ML-r2SCAN with HSE06's shift gives amorphous Mg97Si3 oxynitride with 58% N (remark: a learned potential made the glass; this method failed a lab check) a predicted Tauc bandgap Eg of 2.54 eV.
ML-r2SCAN+rVV10 with HSE06 band edges gives lithium incorporated on the magnesium sublattice in ordered Mg₀.₂₅Cd₀.₂₅Zn₀.₅Te in #121 (at the allowed chemical potentials that minimize its formation energy) (remark: further charges may be stable) a defect formation enthalpy with the Fermi energy at midgap of -0.01 eV.
ML-DFT (r2SCAN) gives LaAl₂In₆Pd₄ in #164 a Drude plasma frequency of 4.78 eV.
ML-r2SCAN with HSE06 band edges predicts that interstitial Tb in NaTbO2 in C2/c (in the growth that favours it most) (remark: further charges may be stable) has a defect formation enthalpy with the Fermi energy at midgap of 1.94 eV.
ML-r2SCAN, without spin-orbit coupling, over all directions gives ordered BaCd₀.₅Zn₀.₅S₂ in #121 an electron effective mass m* of 0.35 m0.
ML-r2SCAN+rVV10 gives the W(111)/1L ZrSe₂ contact an unrelaxed separation energy per unit area of 1.98 J m⁻².
ML-DFT (r2SCAN) gives KOCN in #46 (at a temperature of 300 K) a lattice thermal conductivity κl in the absence of isotopic disorder of 1.11 W m⁻¹ K⁻¹.
ML-DD-RSH-CAM predicts that Ge on Ba's site in BaAg2GeS4 in P3121 (remark: further charges may be stable) has a (−1/0) acceptor level above the valence band of 2.12 eV.